Estimates from a network trained on simulations for possibly hypothetical materials.

Within ML-r²SCAN+rVV10, RuAl(110) on VSi-terminated V3Si(001) (remark: this method failed a lab check) is found to have a W_sep of 4.56 J/m^2.
Rh(001) on YB2(10−11) was studied in ML-r²SCAN+rVV10 (remark: this method failed a lab check), where its W_sep equals 4.45 J/m^2.
Ti(0001) on SrO(110) was studied in ML-r²SCAN+rVV10 (remark: this method failed a lab check), where its W_sep equals 2.28 J/m^2.
Within ML-r²SCAN+rVV10, Pt(111) on YAlO3(010) (remark: this method failed a lab check) is found to have a W_sep of 1.87 J/m^2.